Learned estimates of DFT results (not simulated directly)

With ML-r2SCAN+rVV10 with HSE06 band edges, we obtain for the γ′-Cu3Al(100)/palmierite-type Ba3P2O8(01-15) interface (remark: this method failed a lab check) an electron barrier of 2.88 eV.

With ML-DFT-r2SCAN, we obtain for Ca2SnUO6 [P21/c, No. 14] a bulk modulus of 129 GPa.

With ML-DFT-r2SCAN, we obtain for PrBi2O4I [P4/mmm, No. 123] an electronic permittivity of 6.10.

With ML-DFT-r2SCAN, we obtain for V3Co15Cu2SiPt18 [Immm] a shear modulus of 98 GPa.

With ML-DFT-r2SCAN, we obtain for CrTe7O16 [P1] a hole mass of 16.3 m_e.

With ML-r2SCAN+rVV10, we obtain for C3H12Ag2Br2N6Se3 [Cm, No. 8] an electron effective mass of 0.99 m_e.

With ML-DFT-HSE06, we obtain for CH2O2 [I41md, No. 109] an electronic permittivity of 2.20.

Calculations on monolayer GaS on Re(10-10) with ML-r2SCAN+rVV10 with HSE06 band edges (remark: this method failed a lab check) yield an electron barrier of 0.89 eV.